Surrogate-model predictions

film of Hf<sub>2</sub>S(0001) (P6<sub>3</sub>/mmc) on TiO<sub>2</sub>(100) (P4<sub>2</sub>/mnm) | ML-estimated r2SCAN+rVV10 (remark: this method failed a lab check: work of separation) | work of separation per unit area 3.12 J m⁻²
film of PrOCl(001) (P4/nmm) on LiCl(100) (Fm-3m) | ML-estimated r2SCAN+rVV10 | work of separation per unit area 0.22 J m⁻²
film of MoO<sub>2</sub>(10-1) (P2<sub>1</sub>/c) on ZrSi<sub>2</sub>(001) (Cmcm) | ML-estimated r2SCAN+rVV10 | work of separation per unit area 1.91 J m⁻²
film of GaSb(111)A (F-43m) on AlSb(111)A (F-43m) | ML-estimated r2SCAN+rVV10 | work of separation per unit area 1.67 J m⁻²
film of Ti<sub>2</sub>GaC(0001) (P6<sub>3</sub>/mmc) on TaIr<sub>3</sub>(111) (Pm-3m) | ML-estimated r2SCAN+rVV10 | work of separation per unit area 5.46 J m⁻²
R-3 CaSnF6(01-12) on R-3m RbHoSe2(10-14) | ML-estimated r2SCAN+rVV10 | work of separation per unit area 0.5 J m⁻²
film of KHgF<sub>3</sub>(110) (Pm-3m) on SrTa<sub>2</sub>O<sub>6</sub>(100) (Pnma) | ML-estimated r2SCAN+rVV10 | work of separation per unit area 1.02 J m⁻²
Pm-3m NdB6(111) on P213 PtAl(111) | ML-estimated r2SCAN+rVV10 | work of separation per unit area 2.47 J m⁻²
film of Ag(110) (Fm-3m) on TmTl(100) (Pm-3m) | ML-estimated r2SCAN+rVV10 | work of separation per unit area 2.42 J m⁻²
film of WSi<sub>2</sub>(001) (I4/mmm) on MgSc<sub>2</sub>S<sub>4</sub>(100) (Fd-3m) | ML-estimated r2SCAN+rVV10 (remark: this method failed a lab check: work of separation) | work of separation per unit area 1.14 J m⁻²
film of V<sub>6</sub>C<sub>5</sub>(0001) (P3<sub>1</sub>12) on PtIn<sub>2</sub>(111) (Fm-3m) | ML-estimated r2SCAN+rVV10 | work of separation per unit area 2.25 J m⁻²
film of RhSi(100) (P2<sub>1</sub>3) on Ta<sub>4</sub>N<sub>5</sub>(001) (I4/m) | ML-estimated r2SCAN+rVV10 | work of separation per unit area 2.15 J m⁻²
film of LiGa(110) (Fd-3m) on Na(100) (Im-3m) | ML-estimated r2SCAN+rVV10 | work of separation per unit area 0.81 J m⁻²
film of NbTe<sub>4</sub>(100) (P4/mcc) on MgAg(100) (Pm-3m) | ML-estimated r2SCAN+rVV10 | work of separation per unit area 1.6 J m⁻²
Fm-3m Ag(110) on I4/mcm Fe2B(101) | ML-estimated r2SCAN+rVV10 | work of separation per unit area 2.34 J m⁻²
Cmcm Nb2B3(010) on I4/mmm ZrH2(101) | ML-estimated r2SCAN+rVV10 | work of separation per unit area 3.35 J m⁻²